| Compound | Functional | Remark | Result |
|---|---|---|---|
| melt-quenched amorphous Si-Ta-Sr-O-N (cation ratio Si:Ta:Sr = 55:35:10, N/(N+O) = 0.31) | ML-DFT-HSE06 | a learned potential made the glass | predicted energy gap including band tails 3.50 eV |
| melt-quenched amorphous TaSiAlOx (Ta:Si:Al = 65:19:16) | ML-DFT-HSE06 | a learned potential made the glass | predicted energy gap including band tails 4.76 eV |
| melt-quenched amorphous SiScAlOx (Si:Sc:Al = 50:36:14) | ML-DFT-r2SCAN | a learned potential made the glass | predicted energy gap including band tails 4.30 eV |
| melt-quenched amorphous Ge-Ta-O-N (cation ratio Ge:Ta = 51:49, N/(N+O) = 0.2) | ML-DFT-HSE06 | a learned potential made the glass | predicted energy gap including band tails 3.61 eV |
| melt-quenched amorphous Ga–As–Se (23 at.% Ga, 14 at.% As and 63 at.% Se) | ML-r2SCAN+D3 | a learned potential made the glass | predicted bandgap energy with band tails omitted 1.65 eV |
| melt-quenched amorphous Si–As–Te (48 at.% Si, 17 at.% As and 35 at.% Te) | ML-r2SCAN+D3 | a learned potential made the glass | predicted bandgap energy with band tails omitted 1.33 eV |
| amorphous Mg40Ni34Si20Ti6 oxide | ML-DFT-r2SCAN | a learned potential made the glass | predicted energy gap including band tails 3.27 eV |
| melt-quenched amorphous Si-Ti-O-N (cation ratio Si:Ti = 96:4, N/(N+O) = 0.23) | ML-DFT-r2SCAN | a learned potential made the glass | predicted energy gap including band tails 2.46 eV |